Estimates, from a fitted model

# ML-estimated band gap [eV]
K$_4$Se$_{14}$V$_3$ is 1.33
F$_{14}$Sb$_2$Se is 5.25
In2Cu0.25Tl0.75S3.5 is 1.78
Ca$_3$O$_{16}$P$_2$S$_4$ is 6.61
Cs2AgBi0.73Sb0.27Br6 is 2.14
As$_5$Au [Pna2$_1$, no. 33] is 0.62
Bi$_2$MgO$_4$ is 2.84
Ag$_{0.9}$Na$_{0.1}$CoO$_{2.06}$ is 1.33
InCu2SnTe4 is 0.74
Al$_{0.1}$In$_{0.9}$Sb [F$\bar{4}$3m, no. 216] is 0.38
Na$_3$AlS$_{2.97}$Te$_{0.03}$ is 3.71
Cl$_{12}$PtSe$_2$ is 2.17
Bi0.4Sb1.6Te2S is 0.34
Si$_{0.68}$TePb$_{0.32}$ is 0.88
B$_4$Cs$_2$K$_9$Rb$_4$S$_{15}$ is 3.25
Al$_2$Na$_2$S$_6$Sn is 2.87
CaCl$_4$K$_2$ is 7.65
BaLa$_2$NiO$_5$ is 2.33
Ba2NiAg2S2O2 is 1.39
KTaSe2O7 is 4.52
La$_4$S$_4$Se$_3$ is 1.68
Li2MnSnSe4 [Pc] is 1.90
BaSrMo$_2$O$_{6.4}$S$_{1.6}$ is 3.09
O$_4$RbSTl is 4.69
CsNbTe0.04WO5.96 is 3.27
Zn$_{0.96}$Cd$_{0.04}$In$_2$Se$_4$ is 1.84
La$_4$O$_6$S$_6$Si$_3$ [R$\bar{3}$, no. 148] is 4.17
Ag3SI0.55Br0.45 is 1.02
ScGa(AsSe3)2 is 1.38
LiPSn is 0.90
AgGaS$_{1.92}$Se$_{0.08}$ is 2.62
InSbSe$_5$Sr$_2$ is 1.89